Properties predicted by machine learning for possibly hypothetical materials

ML-r2SCAN run on K2NHS2O6 (space group C2/c, no. 15) finished: shear modulus = 13 GPa
ML-r2SCAN+rVV10 with HSE06 band edges run on P-6m2 MoP(0001) on P-4m2 AlInP2(100) [zincblende (110)] (remark: this method failed a lab check) finished: Ec − EF at the interface = 1.0 eV
ML-r2SCAN+U run on Al4MgCo3O12 (space group P-1, no. 2) finished: mh = 6 m_e
ML-r2SCAN+rVV10 run on Ca2Mg2P3 (space group C2/m) finished: electron effective mass m* = 0.6 m_e
ML-HSE06 run on ordered AlSb0.125P0.875 (space group F-43m, no. 216), native P interstitial (remark: further charges may be stable) finished: (+1/0) defect level above the top of the valence band = 0.8 eV
ML-r2SCAN run on crystalline Ru3Hf/a-ZrO2 interface, with 2 O/nm² at the interface (remark: a learned potential made the glass) finished: work of adhesion Wad for rigid separation = 3.7 J/m^2
ML-r2SCAN run on TaB2 on ZnSe(001) finished: γ_int = 1.0 J/m^2
ML-r2SCAN run on ScCoIrIn (space group F-43m, no. 216) finished: ΔEf = -0.5 eV/atom